Output of a DFT surrogate (not first-principles results)

Compound & Symmetry & Theory & Formation energy [eV/atom] \\
\hline
Sc2SnO5 & Cmc21 & ML-r²SCAN & -3.09 \\